amorphous As<sub>0.17</sub>S<sub>0.83</sub>
functional: ML-DFT-r2SCAN
remark: a learned potential made the glass
zero-frequency dielectric constant: 5.87

amorphous Si<sub>0.43</sub>Zr<sub>0.4</sub>B<sub>0.17</sub>O<sub>1.915</sub>
functional: ML-DFT-r2SCAN
remark: a learned potential made the glass
zero-frequency dielectric constant: 9.0

amorphous In<sub>0.58</sub>Al<sub>0.36</sub>Zr<sub>0.06</sub>O<sub>1.53</sub>
functional: ML-DFT-r2SCAN
remark: a learned potential made the glass
zero-frequency dielectric constant: 13.9

amorphous Al94Mg6 oxynitride with 5% N
functional: ML-DFT-r2SCAN
remark: a learned potential made the glass
zero-frequency dielectric constant: 8.7